Machine-learning estimates, not calculations

Crystal	Space group	Case	Theory	Result
wurtzite AlN	-	interstitial Na atom as a nearest neighbour of the Ge_Al substitutional defect	surrogate HSE06	binding energy (positive if they attract) (Fermi level at mid-gap) -0.54 eV
beta-Ga2O3	C2/m	interstitial H next to interstitial K	surrogate HSE06	fixed-charge binding energy (q = +2) -0.21 eV
rock-salt MgO	-	Sc on Mg's site next to Y on Mg's site	ML-estimated HSE06	binding energy of the pair in charge state 0 0.6 eV
wurtzite GaN	P63mc	complex of Si on the Ga site and a Fe_i interstitial	estimated HSE06	binding energy of the pair in charge state +3 -1 eV
alpha-CaF2	-	interstitial Cu next to interstitial F	ML-HSE06	defect-pair binding energy for Cu_i(+2) + F_i(-1) → Cu_i–F_i(+1) 1.37 eV
monoclinic HfO2	-	complex of N in place of one O atom and a Hf vacancy	estimated HSE06	pair binding energy (N_O(+3) + v_Hf(0) → N_O–v_Hf(+3)) 5.97 eV
zinc-blende InP	-	Ca on In's site next to W on In's site	ML-HSE06	binding energy of the neutral pair 1.67 eV
α-Al2O3	-	Sn_Al substitutional defect next to the Zr_Al substitutional defect	estimated HSE06	binding energy (positive if they attract) (Sn_Al(-1) + Zr_Al(-1) → Sn_Al–Zr_Al(-2)) 1.04 eV
hafnon (HfSiO4)	-	As occupying one O site paired with Ti occupying one Hf site at nearest-neighbour distance	ML-HSE06	defect-pair binding energy for As_O(0) + Ti_Hf(0) → As_O–Ti_Hf(0) 0.89 eV
h-BN	P63/mmc	As_N-Cu_i complex	estimated HSE06	binding energy of the pair in charge state -1 1.27 eV
molybdenite (MoS2)	P63/mmc	nitrogen on the sulfur site paired with an Y_Mo substitution	ML-HSE06	energy gain upon N_S(0) + Y_Mo(-1) + h⁺ → N_S–Y_Mo(0) 0.78 eV
α-quartz SiO2	P3221	B occupying one Si site as a nearest neighbour of Be on the Si sublattice	ML-predicted HSE06	binding energy (positive if they attract) (B_Si(0) + Be_Si(0) → B_Si–Be_Si(0)) 1.76 eV
orthorhombic Si2N2O	-	complex of Sn on the Si site and a Cl_i interstitial	ML-HSE06	binding energy (positive if they attract) (Sn_Si(0) + Cl_i(0) → Sn_Si–Cl_i(0)) 0.59 eV
A-lanthana	-	complex of interstitial vanadium and a F-on-O substitution	estimated HSE06	binding energy (positive if they attract) (F_O(+1) + vanadium_i(0) → F_O–vanadium_i(+1)) 0.09 eV
tetragonal SrTiO3	-	Si_Ti substitutional defect immediately neighbouring the Cu-on-Ti substitution	ML-estimated HSE06	binding energy when E_F lies at the conduction band's bottom 0.1 eV
monoclinic ZrO2	-	nearest-neighbour pair of an extra F atom between lattice sites and substitutional Ba on the Zr site	ML-HSE06	binding energy with pair and constituents neutral 1.53 eV
argutite (GeO2)	-	nearest-neighbour pair of the Ba_Ge substitutional defect and In occupying one Ge site	ML-HSE06	binding energy (attraction positive) for Ba_Ge(+1) + In_Ge(0) → Ba_Ge–In_Ge(+1) 0.99 eV
germanium	-	substitutional Te on the Ge site next to Ca at a site normally held by Ge	ML-HSE06	fixed-charge binding energy for Ca_Ge(-2) + Te_Ge(+2) → Ca_Ge–Te_Ge(0) 1.61 eV
cubic GaAs	-	Hf_Ga-V_Ga complex	ML-estimated HSE06	energy released by the reaction Hf_Ga(+1) + v_Ga(-3) → Hf_Ga–v_Ga(-2) 1.06 eV
diamond	-	first-neighbour pair formed by substitutional S on the C site and one Fe atom in an interstitial position	ML-HSE06	binding energy, neutral complex from neutral partners 2.54 eV
silicon	-	Cr_i defect and the As-on-Si substitution side by side	ML-estimated HSE06	charge-neutral pair binding energy 0.16 eV
In0.5Ga0.5As, with In and Ga in alternate (001) planes (the real alloy is mostly random)	-	As replacing a Ga atom next to Se in place of one As atom	estimated HSE06	binding energy (positive if they attract) (As_Ga(0) + Se_As(+1) → As_Ga–Se_As(+1)) 0.59 eV
zinc-blende SiGe	F-43m	substitutional Pt on the Ge site directly beside the O_Ge substitutional defect, an ordered alloy	surrogate HSE06	complex binding energy, O_Ge(0) + Pt_Ge(-1) → O_Ge–Pt_Ge(-1) 0.83 eV
β-SiC	-	complex of B on the Si site and S replacing a C atom	ML-predicted HSE06	defect-pair binding energy for B_Si(-1) + S_C(+2) → B_Si–S_C(+1) 2.1 eV